# Properties predicted by machine learning for known or invented materials (not calculations)

Task: estimate the ML-r2SCAN result for Mo2Ir (Ibam, #72).
Answer: solar absorptivity of the opaque material 33.8 %

Q: What does ML-r2SCAN give for Li3AuIn2 (Fd-3m, #227)?
A: The solar absorptivity of the opaque material is 29.6 %.

Q: What does ML-r2SCAN give for BaSr4Si4Au7 (Cmcm, #63)?
A: The solar absorptivity of the opaque material is 50.8 %.

Task: estimate the ML-r²SCAN+rVV10 result for Re2RuZn2P3 (Cm, #8).
Answer: solar absorptivity of the opaque material 52.7 %

Task: estimate the ML-r2SCAN result for WCrPt6 (P4/mmm, #123).
Answer: solar absorptivity of the opaque material 36.1 %

Q: What does ML-r2SCAN give for Zr2TaC2 (C2/c)?
A: The solar absorptivity of the opaque material is 49.8 %.

Task: estimate the ML-r2SCAN result for Y3Ir2Ge4 (C2/m, #12).
Answer: solar absorptivity of the opaque material 49.0 %

Task: estimate the ML-r2SCAN result for TiPd2Pt (Cmcm, #63).
Answer: solar absorptivity of the opaque material 38.5 %